Learned estimates of DFT results for materials that may not exist (not calculations)

Calculations on the amorphous Al2O3–crystalline Ru3VN4 interface with ML-DFT-r2SCAN (remark: a learned potential made the glass; this method failed a lab check) yield an effective work function of 4.19 eV.